Learned estimates of DFT results for possibly hypothetical materials (not calculations)

* C16H12LaN8 in C2/c: ML-r2SCAN+rVV10 shifted to the HSE06 gap lowest photon energy with direct absorption coefficient α$_{dir}$ ≥ 1 μm⁻¹ 2.70 eV
* W$_{6}$MgO$_{16}$ in P2/m, No. 10: ML-r2SCAN+U shifted to the HSE06 gap lowest photon energy with direct absorption coefficient α$_{dir}$ ≥ 1 μm⁻¹ 1.01 eV
* HgRbF$_{4}$ in C2/c, No. 15: ML-r2SCAN shifted to the HSE06 gap lowest photon energy with direct absorption coefficient α$_{dir}$ ≥ 1 μm⁻¹ 2.39 eV
* NpTl$_{3}$Ge$_{2}$Te$_{6}$ in P2$_{1}$/c, No. 14: ML-r2SCAN+rVV10 shifted to the HSE06 gap lowest photon energy with direct absorption coefficient α$_{dir}$ ≥ 1 μm⁻¹ 1.16 eV
* MgSiB$_{2}$O$_{6}$ in R$\bar{3}$, No. 148: ML-r2SCAN shifted to the HSE06 gap lowest photon energy with direct absorption coefficient α$_{dir}$ ≥ 1 μm⁻¹ 8.33 eV
* ordered Rb$_{0.5}$K$_{0.5}$MgF$_{3}$ in P4/mmm, No. 123: ML-r2SCAN shifted to the HSE06 gap lowest photon energy with direct absorption coefficient α$_{dir}$ ≥ 1 μm⁻¹ 9.61 eV
* AgIn$_{3}$GeSe$_{3}$S$_{3}$ in Pm, No. 6: ML-r2SCAN+rVV10 shifted to the HSE06 gap lowest photon energy with direct absorption coefficient α$_{dir}$ ≥ 1 μm⁻¹ 1.65 eV
* K3Na3BaBr8 in R-3m: ML-r2SCAN+rVV10 shifted to the HSE06 gap lowest photon energy with direct absorption coefficient α$_{dir}$ ≥ 1 μm⁻¹ 5.57 eV
* SrMgMnF6 in P-31c: ML-r2SCAN+U shifted to the HSE06 gap lowest photon energy with direct absorption coefficient α$_{dir}$ ≥ 1 μm⁻¹ 7.36 eV
* LiBi(CO3)2 in C2/c: ML-r2SCAN shifted to the HSE06 gap+SOC lowest photon energy with direct absorption coefficient α$_{dir}$ ≥ 1 μm⁻¹ 4.52 eV
* SnKCaRbSe$_{4}$ in I$\bar{4}$, No. 82: ML-r2SCAN+rVV10 shifted to the HSE06 gap lowest photon energy with direct absorption coefficient α$_{dir}$ ≥ 1 μm⁻¹ 3.09 eV
* NaTlPb2Cl6 in R3: ML-r2SCAN+rVV10 shifted to the HSE06 gap lowest photon energy with direct absorption coefficient α$_{dir}$ ≥ 1 μm⁻¹ 4.31 eV